Estimates, from a fitted model

The ML-estimated melting point of Na2Li5Cl7 (room temperature) is 820 K.